formula	theory	remark	n-SBH [eV]
HfPd3 on 4H-SiC(000-1)	ML-r2SCAN with HSE06 band edges	this method failed a lab check	1.21
Ti2AlC contact on 3C-SiC(110)	ML-r2SCAN with HSE06 band edges	this method failed a lab check	0.44
ZrNi2Ga contact on InAs(110)	ML-r2SCAN with HSE06 band edges	this method failed a lab check	-0.57
LaIr5 on Si(111), with segregated Ba	ML-r2SCAN with HSE06 band edges	this method failed a lab check	0.54
PdCu on AlN(10-10)	ML-r2SCAN with HSE06 band edges	this method failed a lab check	3.34
ScZn contact on SiGe(001)	ML-r2SCAN with HSE06 band edges	this method failed a lab check	0.29
RhGa contact on InAlAs2(001)	ML-r2SCAN with HSE06 band edges	this method failed a lab check	0.61
Ni2B contact on Si(111)	ML-r2SCAN with HSE06 band edges	this method failed a lab check	0.57
PdSn contact on β-Ga2O3(100)	ML-r2SCAN with HSE06 band edges	this method failed a lab check	0.57
RhGa contact on β-Ga2O3(010)	ML-r2SCAN with HSE06 band edges	this method failed a lab check	0.73
TiIr3 contact on AlAs(001)	ML-r2SCAN with HSE06 band edges	this method failed a lab check	0.87
Ca2In contact on InGaAs2(110)	ML-r2SCAN with HSE06 band edges	this method failed a lab check	-0.19